Rough figures, taken from calculations and perturbed at random

approximate HSE06 gives the Zr_Al substitutional defect next to Zn substituting for Al in 2H-AlN a binding energy (positive if they attract) (Zn_Al(-1) + Zr_Al(+1) → Zn_Al–Zr_Al(0)) of 0.77 eV.

approximate HSE06 predicts that a Fe_Ga substitution next to hafnium on the gallium site in β-Ga2O3 has a binding energy at E_F = the conduction band's bottom of 0.44 eV.

approximate HSE06 gives an interstitial H atom with Zr at a site normally held by Si as its nearest neighbour in alpha-quartz SiO2 (P3221) a +1/-1 charge-state transition energy above the VBM of 4.81 eV.

approximate HSE06 gives O substituting for C next to a S atom occupying a C site in diamond a binding energy (positive if they attract) (O_C(0) + S_C(+1) → O_C–S_C(+1)) of 4.32 eV.

approximate HSE06 predicts that Al at a site normally held by Si directly beside the Li interstitial in silicon has a binding energy at E_F = the conduction band's bottom of 0.15 eV.

approximate HSE06 gives the V_Si defect directly beside B on the Si sublattice in 4H-SiC (remark: B_Si–v_Si can rearrange into a lower defect) a ε(-1/-2) − E_V of 1.4 eV.

approximate HSE06 gives one Sc atom in place of a host Zr atom with a single O vacancy as its nearest neighbour in baddeleyite (ZrO2) (remark: at or just beyond a band edge in HSE06) a -1/-2 ionization level above the VBM of 5.57 eV.

approximate HSE06 gives the Si_In-Te_As complex in CuAu-I ordered InGaAs2 (an ordered alloy) a Fermi-level-dependent binding energy at mid-gap of -0.71 eV.

approximate HSE06 gives Sr occupying one Hf site as a nearest neighbour of the O vacancy in Hf0.5Zr0.5O2 in hafnia's polar orthorhombic form, with Hf and Zr in alternate (001) planes a location of ε(0/-1) above the valence band edge of 4.45 eV.

approximate HSE06 gives the La_Hf-Ti_Hf pair in hafnon, HfSiO4 a fixed-charge binding energy (q = +1) of 1.01 eV.

approximate HSE06 gives a nearest-neighbor pair of interstitial Cu and a Lu atom occupying a Hf site in monoclinic HfO2 a binding energy (attraction positive) for Lu_Hf(-1) + Cu_i(-1) → Lu_Hf–Cu_i(-2) of -0.24 eV.

approximate HSE06 predicts that a chlorine atom occupying an oxygen site paired with a F_O substitution in α-Al2O3 (R-3c) has a 0/-2 thermodynamic level (from VBM) of 7.03 eV.

approximate HSE06 gives the nearest-neighbour pair of the Al_La substitutional defect and the Y_La substitutional defect in A-type La2O3 a binding energy, neutral complex from neutral partners of 0.17 eV.

approximate HSE06 gives one As atom in place of a host N atom paired with substitutional Zn on the Ga site at nearest-neighbour distance in wurtzite GaN (remark: As_N–Zn_Ga can rearrange into a lower defect) a complex binding energy, As_N(+1) + Zn_Ga(-1) → As_N–Zn_Ga(0) of 1.37 eV.

approximate HSE06 gives Ar atom at an interstitial site carrying total charge 0 in orthorhombic Si2N2O a migration enthalpy (along [0 0 1]) of 1.02 eV.

approximate HSE06 gives substitutional N on the O sublattice diffusing with a O vacancy, q = +1 in rutile GeO2 an energy barrier for diffusion (excluding formation) (in all three dimensions) of 2.37 eV.